Estimates for ideal, clean interfaces

InVO₄(010) with a MgF₂(110) overlayer; ML-estimated r2SCAN+rVV10; work of separation per unit area: 0.63 J m-2
TiPtSn(100) with a ZrOS(100) overlayer; ML-estimated r2SCAN+rVV10; work of separation per unit area: 1.52 J m-2
Th₃P₄(110) with an As₂Se₃(010) overlayer; ML-estimated r2SCAN+rVV10; work of separation per unit area: 0.78 J m-2
SrBi₂O₄(100) with a Bi₂Ir₂O₇(110) overlayer; ML-estimated r2SCAN+rVV10 (remark: this method failed a lab check: work of separation); work of separation per unit area: 0.62 J m-2